(La$_{2}$O$_{3}$)$_{0.923}$(ZrO$_{2}$)$_{0.077}$ glass was studied in ML-r2SCAN with HSE06's shift (remark: a learned potential made the glass; this method failed a lab check), where its estimated band gap energy by the Tauc method equals 4.87 eV.

Ge$_{27}$Te$_{31}$S$_{42}$ glass was studied in ML-r2SCAN with HSE06's shift (remark: a learned potential made the glass; this method failed a lab check), where its estimated band gap energy by the Tauc method equals 1.03 eV.

(GeO$_{2}$)$_{0.53}$(Ta$_{2}$O$_{5}$)$_{0.139}$(SnO$_{2}$)$_{0.265}$(B$_{2}$O$_{3}$)$_{0.066}$ glass was studied in ML-r2SCAN with HSE06's shift (remark: a learned potential made the glass; this method failed a lab check), where its estimated band gap energy by the Tauc method equals 4.42 eV.

amorphous Ti90Al10 oxynitride with 36% N was studied in ML-r2SCAN with HSE06's shift (remark: a learned potential made the glass; this method failed a lab check), where its estimated band gap energy by the Tauc method equals 3.09 eV.

(SiO$_{2}$)$_{0.69}$(GeO$_{2}$)$_{0.31}$ glass was studied in ML-r2SCAN with HSE06's shift (remark: a learned potential made the glass; this method failed a lab check), where its estimated band gap energy by the Tauc method equals 5.93 eV.

Within ML-r2SCAN with HSE06's shift, (TiO$_{2}$)$_{0.61}$(MgO)$_{0.39}$ glass (remark: a learned potential made the glass; this method failed a lab check) is found to have an estimated band gap energy by the Tauc method of 4.24 eV.

Within ML-r2SCAN with HSE06's shift, (ZnO)$_{0.682}$(WO$_{3}$)$_{0.182}$(Ta$_{2}$O$_{5}$)$_{0.074}$(Nb$_{2}$O$_{5}$)$_{0.062}$ glass (remark: a learned potential made the glass; this method failed a lab check) is found to have an estimated band gap energy by the Tauc method of 4.04 eV.

Within ML-r2SCAN with HSE06's shift, (HfO$_{2}$)$_{0.75}$(TiO$_{2}$)$_{0.13}$(SrO)$_{0.12}$ glass (remark: a learned potential made the glass; this method failed a lab check) is found to have an estimated band gap energy by the Tauc method of 4.47 eV.

Within ML-r2SCAN with HSE06's shift, Si$_{21}$Se$_{79}$ glass (remark: a learned potential made the glass; this method failed a lab check) is found to have an estimated band gap energy by the Tauc method of 1.84 eV.

(TiO$_{2}$)$_{0.42}$(ZnO)$_{0.29}$(SiO$_{2}$)$_{0.29}$ glass was studied in ML-r2SCAN with HSE06's shift (remark: a learned potential made the glass; this method failed a lab check), where its estimated band gap energy by the Tauc method equals 4.33 eV.

Within ML-r2SCAN with HSE06's shift, (Ta$_{2}$O$_{5}$)$_{0.481}$(ZrO$_{2}$)$_{0.193}$(BaO)$_{0.178}$(GeO$_{2}$)$_{0.148}$ glass (remark: a learned potential made the glass; this method failed a lab check) is found to have an estimated band gap energy by the Tauc method of 4.82 eV.

(SiO$_{2}$)$_{0.72}$(MgO)$_{0.21}$(SrO)$_{0.07}$ glass was studied in ML-r2SCAN with HSE06's shift (remark: a learned potential made the glass; this method failed a lab check), where its estimated band gap energy by the Tauc method equals 6.49 eV.

Sb$_{8}$Te$_{92}$ glass was studied in ML-r2SCAN with HSE06's shift (remark: a learned potential made the glass; this method failed a lab check), where its estimated band gap energy by the Tauc method equals 0.45 eV.

amorphous Cu75Al25 oxide was studied in ML-r2SCAN with HSE06's shift (remark: a learned potential made the glass; this method failed a lab check), where its estimated band gap energy by the Tauc method equals 3.36 eV.

Within ML-r2SCAN with HSE06's shift, (WO$_{3}$)$_{0.936}$(Y$_{2}$O$_{3}$)$_{0.064}$ glass (remark: a learned potential made the glass; this method failed a lab check) is found to have an estimated band gap energy by the Tauc method of 4.09 eV.

Al$_{42}$As$_{15}$Te$_{43}$ glass was studied in ML-r2SCAN with HSE06's shift (remark: a learned potential made the glass; this method failed a lab check), where its estimated band gap energy by the Tauc method equals 1.44 eV.

(MgO)$_{0.51}$(ZnO)$_{0.25}$(HfO$_{2}$)$_{0.24}$ glass was studied in ML-r2SCAN with HSE06's shift (remark: a learned potential made the glass; this method failed a lab check), where its estimated band gap energy by the Tauc method equals 4.29 eV.

Within ML-r2SCAN with HSE06's shift, amorphous Al47Ba35Y12Si6 oxide (remark: a learned potential made the glass; this method failed a lab check) is found to have an estimated band gap energy by the Tauc method of 5.29 eV.

(Nb$_{2}$O$_{5}$)$_{0.29}$(SiO$_{2}$)$_{0.503}$(TiO$_{2}$)$_{0.206}$ glass was studied in ML-r2SCAN with HSE06's shift (remark: a learned potential made the glass; this method failed a lab check), where its estimated band gap energy by the Tauc method equals 4.41 eV.

Within ML-r2SCAN with HSE06's shift, (Al$_{2}$O$_{3}$)$_{0.429}$(SiO$_{2}$)$_{0.386}$(TiO$_{2}$)$_{0.186}$ glass (remark: a learned potential made the glass; this method failed a lab check) is found to have an estimated band gap energy by the Tauc method of 4.40 eV.

Within ML-r2SCAN with HSE06's shift, Al$_{0.81}$La$_{0.14}$Ta$_{0.05}$O$_{1.393}$N$_{0.105}$ glass (remark: a learned potential made the glass; this method failed a lab check) is found to have an estimated band gap energy by the Tauc method of 5.33 eV.

Within ML-r2SCAN with HSE06's shift, amorphous Si40Al26Ga19Co15 oxide (remark: a learned potential made the glass; this method failed a lab check) is found to have an estimated band gap energy by the Tauc method of 4.70 eV.

Within ML-r2SCAN with HSE06's shift, Ge$_{15}$As$_{9}$Te$_{35}$Se$_{41}$ glass (remark: a learned potential made the glass; this method failed a lab check) is found to have an estimated band gap energy by the Tauc method of 1.05 eV.

(Al$_{2}$O$_{3}$)$_{0.299}$(TiO$_{2}$)$_{0.507}$(La$_{2}$O$_{3}$)$_{0.194}$ glass was studied in ML-r2SCAN with HSE06's shift (remark: a learned potential made the glass; this method failed a lab check), where its estimated band gap energy by the Tauc method equals 4.53 eV.